Properties predicted by machine learning for possibly hypothetical materials (not simulated directly)

When hexagonal Re (10-10) on a monoclinic TaAs2 (10-1) substrate, lattice match 4 is calculated with ML-r²SCAN+rVV10, the work function of the film minus that of the substrate is -0.29 eV.
We ran ML-r²SCAN+rVV10 on TiSi2 (010) [Fddd] on a hexagonal WN (10-12) substrate, lattice match 3 and found that its work function of the film minus that of the substrate is 0.16 eV.
We ran ML-r²SCAN+rVV10 on cubic MgPd (110) on a Pu2C3-type Y2C3 (110) substrate and found that its work function of the film minus that of the substrate is 1.47 eV.
We ran ML-r²SCAN+rVV10 on I4/mmm In(001) on I4/mmm Gd2BiO2(101) and found that its work function of the film minus that of the substrate is 0.89 eV.
When tetragonal Ni3P (100) on a cubic TaC (100) substrate is calculated with ML-r²SCAN+rVV10, the work function of the film minus that of the substrate is 1.18 eV.
When rhombohedral Sb (01-15) on a fcc Pd (100) substrate is calculated with ML-r²SCAN+rVV10, the work function of the film minus that of the substrate is -1.00 eV.
When hexagonal TaB2 (10-12) on a rock-salt HgPo (110) substrate is calculated with ML-r²SCAN+rVV10, the work function of the film minus that of the substrate is -0.64 eV.
When delafossite PtCoO2 (0001) on an orthorhombic PtSi (011) substrate is calculated with ML-r²SCAN+rVV10, the work function of the film minus that of the substrate is 0.14 eV.
When body-centered tetragonal In (101) on a hexagonal Tc (10-11) substrate is calculated with ML-r²SCAN+rVV10, the work function of the film minus that of the substrate is -0.76 eV.
We ran ML-r²SCAN+rVV10 on tetragonal Zr9S2 (001) on a hexagonal Y5Ge3 (10-10) substrate and found that its work function of the film minus that of the substrate is 0.33 eV.
When bcc Li (110) on a NaCl-type NdSb (100) substrate is calculated with ML-r²SCAN+rVV10, the work function of the film minus that of the substrate is -0.75 eV.
We ran ML-r²SCAN+rVV10 on Fm-3m Ni(110) on P63/mmc PtSn(10-10) and found that its work function of the film minus that of the substrate is -0.06 eV.
When cubic LaNi2 (100) on a cubic Pd3Sn (100) substrate is calculated with ML-r²SCAN+rVV10, the work function of the film minus that of the substrate is -1.81 eV.
We ran ML-r²SCAN+rVV10 on P4/mmm BaNb4O6(001) on Fm-3m Pt(100) and found that its work function of the film minus that of the substrate is -3.05 eV.
When cubic Nb3Sn (110) on a tetragonal Zr3Si (100) substrate is calculated with ML-r²SCAN+rVV10, the work function of the film minus that of the substrate is 0.17 eV.
When Fm-3m Ac(111) on Pm-3m ZrRu(110), fit 2 is calculated with ML-r²SCAN+rVV10, the work function of the film minus that of the substrate is -1.19 eV.